A fitted model's guesses for possibly hypothetical materials:

ML-r²SCAN, quasi-harmonic to first order run on BaTe3O8 in P21/m finished: r²SCAN orientation-averaged coefficient of linear thermal expansion at 300 K = 11.6 ppm/K
ML-r2SCAN meta-GGA run on gadolinium pyrogermanate (Gd2Ge2O7) in Fd-3m finished: G-modulus = 116 GPa
ML-RPBE run on In2(OsS3)3 in Pnma, (100) slab finished: OH adsorption energy using the revised PBE functional of Hammer, Hansen and Nørskov = 0.59 eV
ML-r²SCAN+rVV10 run on Pb (111)–MoN-terminated MoN (11−20) interface (remark: this method failed a lab check) finished: interfacial cleavage energy = 1.70 J/m2
ML-GGA-PBEsol run on Ta12PtPb2O8 in Fddd finished: bulk elastic modulus = 193 GPa
ML-HSE06 hybrid DFT run on amorphous La40Y27Si23Ti10 oxide (remark: a learned potential made the glass) finished: predicted energy gap including band tails = 4.97 eV
ML-r2SCAN meta-GGA run on Zr6Ga2C in P21/c (remark: without LO-TO splitting) finished: top zone-centre optical mode = 524 cm-1
an ML model of a dielectric-dependent hybrid + spin-orbit coupling run on β-Al0.25In0.25Ga1.5O3/β-AlInxGa1−xO3 (x = 0.25) interface grown on β-Ga2O3(010) (remark: this method failed a lab check) finished: band offset CBM(β-AlIn0.25Ga0.75O3) − CBM(β-Al0.25In0.25Ga1.5O3) = 0.63 eV
ML-r2SCAN meta-GGA run on MgGa3GeN5 in C2221 finished: G-modulus = 103 GPa
ML-r2SCAN meta-GGA run on KZn4H5(BH4)4 in P4/nmm finished: G-modulus = 5.6 GPa
ML-r2SCAN meta-GGA run on melt-quenched amorphous Zr0.76W0.15Ta0.09O2.195 (remark: a learned potential made the glass) finished: ε(0) = 21.0
ML-HSE06 hybrid DFT run on NaMnIrO6 in P-31c finished: predicted bandgap = 0.99 eV
ML-r²SCAN+rVV10 run on ML GaSe/HfSiS finished: unrelaxed separation energy per unit area = 0.27 J/m2
ML-r2SCAN meta-GGA run on crystalline Ni3Ag gate on HfSiO4, with 2 interfacial O atoms per nm² (remark: a learned potential made the glass) finished: unrelaxed interfacial separation energy per unit area = 1.08 J/m2
ML-r²SCAN+rVV10 run on Rb2Ag2HfSe4 in C222 finished: electron effective mass = 0.35 m0
ML-HSE06 hybrid DFT run on Pb2VF8 in C2/m finished: predicted bandgap = 3.32 eV
ML-r²SCAN+rVV10 run on NaMg2Al2SbS4 in Cm finished: enthalpy of formation = -1.20 eV atom⁻¹
ML-r²SCAN+rVV10 run on amorphous Si96Ca4 oxynitride with 72% N (remark: a learned potential made the glass) finished: formation energy per atom (E_form) = -1.54 eV atom⁻¹
ML-r2SCAN meta-GGA run on Ba16O15Cl in Im-3m, (100) surface finished: work function φ = 2.27 eV
ML-r2SCAN meta-GGA run on Nb5W4Mn in P4/mmm finished: predicted bandgap = 0.00 eV
ML-r²SCAN+rVV10 run on Al(001) on NbSi2(11−21) (C40 structure) (remark: this method failed a lab check) finished: interfacial cleavage energy = 2.56 J/m2
ML-r²SCAN+rVV10 run on La3TlIn8S15 in P21/m finished: bulk elastic modulus = 60 GPa
ML-r2SCAN meta-GGA run on Cu2PN3 in Cmc21 finished: average linear thermal expansion coefficient at 300 K = 6.7 ppm/K
ML-r²SCAN+rVV10 run on GeSi2As4 in I-42m, (001) slab, from the bulk band edges finished: ionisation energy = 4.97 eV
ML-HSE06 + spin-orbit coupling run on InxGa1−xP (x = 0.75)/In0.125Al0.75Ga0.125As0.5625Sb0.4375 interface grown on Cd0.9375Mg0.0625S(110) (remark: this method failed a lab check) finished: band offset VBM(In0.75Ga0.25P) − VBM(In0.125Al0.75Ga0.125As0.5625Sb0.4375) = -0.52 eV
ML-r²SCAN+rVV10 run on melt-quenched amorphous Si0.48B0.45P0.07O1.81 (remark: a learned potential made the glass) finished: elastic modulus (E) = 42.0 GPa
ML-r2SCAN meta-GGA run on LaPd3Au2 in P6/mmm finished: G-modulus = 48.2 GPa
ML-r²SCAN with HSE06 band edges run on Cu2ZnSiTe2S2 in C2, nitrogen substituting for tellurium (N_Te) (remark: further charges may be stable) finished: (0/-) charge transition level above the VBM = 0.05 eV
ML-HSE06 hybrid DFT run on CaZnHfO4·H2O in Cc finished: high-frequency relative permittivity = 3.28
ML-HSE06 hybrid DFT run on La2SiAs4PdRu2 in Cm finished: predicted bandgap = 0.00 eV
ML-r²SCAN with HSE06's shift run on amorphous Al78Ba22 oxide (remark: a learned potential made the glass; this method failed a lab check) finished: predicted E_Tauc = 5.54 eV
ML-r²SCAN+rVV10 with HSE06 band edges run on W (110)–Sn-terminated SrSnO3 (010) interface finished: n-type barrier height = 0.32 eV